Crystal & Space group & Functional & Hole mass [m_e] \\
\hline
copper gallium disulfide & I$\bar{4}$2d, no. 122 & ML-r2SCAN meta-GGA & 0.90 \\